K2MgV2O7 (P4_2/mnm)
functional: ML-r²SCAN
F_vib including zero-point energy at 600 K: -67 meV atom⁻¹

FeCoF6 (P-1)
functional: ML-r²SCAN+U
F_vib including zero-point energy at 600 K: -75 meV atom⁻¹

Mg2HgSeS2 (Cmc21)
functional: ML-r²SCAN+rVV10
F_vib including zero-point energy at 600 K: -154 meV atom⁻¹

Ti33N40 (P4/m)
functional: ML-r²SCAN
F_vib including zero-point energy at 600 K: -13 meV atom⁻¹

Cs3FeCl5 (I4/mcm)
functional: ML-r²SCAN+U+rVV10
F_vib including zero-point energy at 600 K: -242 meV atom⁻¹

RbDy2Fe3Ag4Se6S4 (P-1)
functional: ML-r²SCAN
F_vib including zero-point energy at 600 K: -198 meV atom⁻¹

CsMgF3 (cesium magnesium fluoride) (Pm-3m)
functional: ML-r²SCAN+rVV10
F_vib including zero-point energy at 600 K: -107 meV atom⁻¹

Cu3V2O8 (copper(II) orthovanadate) (P-1)
functional: ML-r²SCAN
F_vib including zero-point energy at 600 K: -46 meV atom⁻¹

BaZn2Ge3O9 (P1)
functional: ML-r²SCAN
F_vib including zero-point energy at 600 K: -59 meV atom⁻¹

LiMgSb (P4/nmm)
functional: ML-r²SCAN
F_vib including zero-point energy at 600 K: -145 meV atom⁻¹

NbBiO5 (C2/c)
functional: ML-r²SCAN+U
F_vib including zero-point energy at 600 K: -61 meV atom⁻¹

Sr2GaGe3PSe14 (P-1)
functional: ML-r²SCAN+rVV10
F_vib including zero-point energy at 600 K: -188 meV atom⁻¹

LaTb3Te6 (P2_1/m)
functional: ML-r²SCAN
F_vib including zero-point energy at 600 K: -237 meV atom⁻¹

Mn4Si2Ge (C2/m)
functional: ML-r²SCAN
F_vib including zero-point energy at 600 K: -104 meV atom⁻¹

TcGe (P2_13)
functional: ML-r²SCAN
F_vib including zero-point energy at 600 K: -138 meV atom⁻¹

Ga3BO6 (R-3)
functional: ML-r²SCAN
F_vib including zero-point energy at 600 K: 1 meV atom⁻¹